Estimates, from a fitted model

For each compound: ML-estimated energy gap [electronvolts]; ML-estimated incompressibility [GPa]
AgAlHg2Te4, 0.70 40.3
AlNa3Sb4Sr3, 1.15 31.1
BaO5SiSn, 4.64 100
Ba3Bi2Te2S4, 0.87 39.8
Ge0.9Si0.1S2, 3.38 23.5
Cu3LiO6Zr2, 3.30 128
HgI4O2 [I-42m], 1.55 16.4
Bi2CaS4, 1.21 38.3
Lu0.61Ho0.39VO4, 3.66 140
AgGa0.21In0.79Te2, 1.05 36.5
H9MnRb2, 3.54 15.8
CrNa0.7Ag0.3S2, 1.27 68
BaO9Sb2Ta2, 3.59 95
BaHgSi0.9Ge0.1Se4, 2.65 31.6
AgRhS4Si, 1.73 75
Cs4Li2MgCl8, 7.55 17.8
Al0.17Ga0.83As, 1.63 75
Ag2SiTe4Zn [I-42m], 1.45 43.5
Na0.8Ag0.2In5S8, 2.11 63
InK3S3, 3.10 21.7
MoO1.02Se0.98, 1.43 69
Nd3O12Tb2Yb3, 3.89 144
Bi3In5Se12, 0.98 34.1
CuMgSe2 [P-42c], 1.30 57